* non-crystalline Al0.97Ti0.03O1.515: ML-r²SCAN+rVV10 (remark: a learned potential made the glass) formation energy E_f -3.22 eV/atom
* Sc0.5Tm0.5O1.09N0.27 on top of GaN: ML-r²SCAN with hybrid band edges (remark: a learned potential made the glass; this method failed a lab check; 4f levels left out) conduction band discontinuity (Sc0.5Tm0.5O1.09N0.27 minus GaN) 1.25 eV
* Zr2N (No. 166): ML-r²SCAN, quasi-harmonic to first order αV/3 at 300 K (r2SCAN) 6.1 ppm/°C
* P (elemental phosphorus) (No. 64), dilute-limit Cu incorporation: ML-r²SCAN+rVV10 ΔH_sol (elemental solute reference) 0.99 eV
* Ibam SiS2(010) on Pnma CsPbBr3(010), fit 2: ML-r²SCAN+rVV10 (remark: this method failed a lab check) work of separation 0.18 J/m²
* BiBa4SbN (No. 107): ML-r²SCAN+rVV10 formation enthalpy -1.10 eV/atom
* TiAg3 (Pm-3m): ML-r²SCAN electron-phonon resistivity at 300 K 28.8 μΩ-cm
* Ta2Ti6O17 (No. 46): ML-r²SCAN B0 195 GPa
* non-crystalline MgSiOxNy (Mg:Si = 69:31, O:N = 72:28): ML-r²SCAN (remark: a learned potential made the glass) predicted electronic gap counting tail states 2.92 eV
* Zn4La9Ba3P4 (No. 12): ML-GGA-PBEsol electron-phonon resistivity at 300 K 229 μΩ-cm
* F-43m InP(110) grown on Fddd Sc2Se3(001): ML-r²SCAN+rVV10 with HSE06 band edges valence band offset (InP relative to Sc2Se3) 0.07 eV
* Nb4CH3 (R-3m), (0001) surface: an ML model of the study of adsorption in HSE06+D4 (starting from r²SCAN's structures) F adsorption energy (HSE06+D4) -2.04 eV
* Hg3Er (No. 194): ML-r²SCAN (remark: 4f levels left out) predicted Eg 0.00 eV
* W3Hf on amorphous HfO2: ML-r²SCAN (remark: a learned potential made the glass) work per unit area to separate the interface without relaxation 3.45 J/m²
* CsK3As2O5 (Cm), (11-1) surface, from the bulk band edges: ML-HSE VBM depth below vacuum 4.32 eV
* Pm-3n Nb3Te(100) contact on P4/nmm AcOBr(001): ML-r²SCAN+rVV10 with HSE06 band edges (remark: this method failed a lab check) n-type Schottky barrier 1.01 eV